Predictions of a model fitted to DFT for materials that may not exist (not first-principles results).

Calculations on Er replacing Sn in orthorhombic SnCdLi2S4 [Pmn2_1] with ML-r2SCAN with HSE06 band edges (remark: further charges may be stable; 4f levels left out) yield a transition level above valence band (0/-1) of 1.01 eV.
With ML-HSE06, we obtain for N replacing Se in tetragonal In3AgP2Se2 [P-4m2] (remark: further charges may be stable) a transition level above valence band (0/-1) of 0.44 eV.